P42/mnm SnO2(110) on P63/mmc BN(0001) | ML-r²SCAN+rVV10 | interface dipole 0.30 eV
Xe (111) (Fm-3m) covered by SnSe (100) (Pnma) | ML-r²SCAN+rVV10 | interface dipole 0.19 eV